Machine-learning estimates, not calculations

Crystal  System  Theory  Migration barrier [eV]
monoclinic hafnium dioxide  Ti hopping between interstitial positions, q = +3  estimated r2SCAN meta-GGA  2.62
4H-carborundum  Ti hopping between interstitial positions, q = 0  ML-estimated r2SCAN meta-GGA  2.64